All results below come from a machine-learned surrogate that estimates what the named method would give; none is a calculation or measurement. Some random noise has been added.

For the segregation energy per dopant atom for an extra Cu atom between lattice sites at the junction of Sr and Ge(111) (remark: an idealized interface), the estimated r2SCAN value is -1.4 eV.
According to estimated r2SCAN, the segregation energy (minimum dopant energy over interface sites minus its energy within the semiconductor) for Ti (hcp) on Si(110) with an interstitial Cl atom at the interface (remark: an idealized interface) equals -4.24 eV.
In estimated r2SCAN, the energy of segregation (dopant at the optimal interface site minus dopant in the semiconductor) associated with a substitutional Sn atom at the interface of Si(001) with an overlayer of amorphous Y0.8Sr0.2O1.4 (remark: an idealized interface; a learned potential made the glass) is -0.2 eV.
System: substitutional Sb where Pt3Ga (relaxed from COD 1523390) meets Si(001) (remark: an idealized interface); functional: estimated r2SCAN; minimum segregation energy (interface minus semiconductor interior, at the most favourable site): -1.0 eV.
For YSb (rock salt) on Si(001) with interstitial Li at the interface (remark: an idealized interface), the interface segregation energy at the estimated r2SCAN level of theory is -0.87 eV.
Question: For one O atom in an interstitial position at the interface of Si(110) with an overlayer of Hf2Au (relaxed from COD 1510176) (remark: an idealized interface), what is the minimum segregation energy (interface minus semiconductor interior, at the most favourable site) in estimated r2SCAN? Answer: about -0.73 eV.
Density functional theory with estimated r2SCAN puts the interfacial segregation energy for a single F interstitial at the interface that SiGe(001) forms with amorphous Hf0.7Al0.3O1.59N0.18 (remark: an idealized interface; a learned potential made the glass) at -1.32 eV.
